Estimated by a model fitted to DFT

According to ML-HSE06, substitutional C on the Hf site and Ca on the Hf sublattice on neighbouring sites in monoclinic HfO2 (remark: shallow levels aren't counted) has a location of ε(-4/-6) above the valence band edge of 5.5 eV. According to ML-HSE06, Mg at a site normally held by Si as a nearest neighbour of an extra Fe atom between lattice sites in silicon (remark: shallow levels aren't counted) has a +1/0 charge-state transition energy above the VBM of 0.23 eV. At the estimated HSE06 level, selenium substituting for oxygen beside a germanium atom occupying an yttrium site in bixbyite Y2O3 (remark: shallow levels aren't counted) shows a thermodynamic charge transition level (+1/-1) from the valence band of 3.76 eV. According to surrogate HSE06, substitutional Ga on the Ge sublattice paired with an I atom occupying an O site in rutile GeO2 (remark: shallow levels aren't counted) has a ε(+1/0) referenced to the valence band edge of 0.91 eV. According to surrogate HSE06, W on Al's site next to interstitial Fe in wurtzite AlN (remark: shallow levels aren't counted) has an energy of the +2/+1 transition above the valence band top of 2.59 eV. According to ML-HSE06, Sc at a site normally held by B immediately neighbouring the Nb_B substitutional defect in h-BN in P63/mmc (remark: shallow levels aren't counted) has a transition level for -1/-2 relative to the VBM of 5.24 eV. According to ML-predicted HSE06, Mg on the Zn sublattice paired with Ti at a site normally held by Zn at nearest-neighbour distance in ZnTe in F-43m (remark: shallow levels aren't counted) has a thermodynamic charge transition level (+1/0) from the valence band of 0.79 eV. At the estimated HSE06 level, a complex of a magnesium atom occupying a hafnium site and a Ta_Hf substitution in zircon-type HfSiO4 (remark: shallow levels aren't counted) shows a thermodynamic charge transition level (+2/+1) from the valence band of 0.05 eV. According to estimated HSE06, chlorine at an oxygen site next to tellurium substituting for oxygen in bixbyite In2O3 (remark: shallow levels aren't counted) has a location of ε(+7/+5) above the valence band edge of 0.36 eV. At the estimated HSE06 level, carbon substituting for aluminum paired with strontium in place of one aluminum atom in α-Al2O3 (remark: shallow levels aren't counted) shows a -3/-4 ionization level above the VBM of 6.71 eV. According to ML-predicted HSE06, Ti on C's site next to Ti on Si's site in 4H-SiC (remark: shallow levels aren't counted) has a 0/-1 level, VBM-referenced of 2.88 eV. At the ML-predicted HSE06 level, an interstitial Mn atom in the first coordination shell of substitutional Si on the In site in zinc-blende InP in F-43m (remark: shallow levels aren't counted) shows a +3/+2 thermodynamic level (from VBM) of 0.12 eV. At the ML-estimated HSE06 level, Be on Zr's site next to interstitial Li in m-ZrO2 (remark: shallow levels aren't counted) shows a transition level above valence band (+2/+1) of 0.53 eV. At the surrogate HSE06 level, the first-neighbour pair formed by Mn substituting for Ga and As occupying one Zn site in crystalline InGaZnO4, with Ga and Zn ordered in rows (remark: shallow levels aren't counted) shows a thermodynamic +3/+2 level above the valence band of 1.69 eV. According to ML-predicted HSE06, the 1NN complex of Sn on the W sublattice with Nb on the W sublattice in 2H-WSe2 (remark: shallow levels aren't counted) has an energy of the -1/-2 transition above the valence band top of 0.74 eV. According to ML-HSE06, the 1NN complex of the Li_Ga substitutional defect with Be at a site normally held by Ga in zinc-blende GaAs (remark: shallow levels aren't counted) has a -1/-2 level, VBM-referenced of 0.32 eV.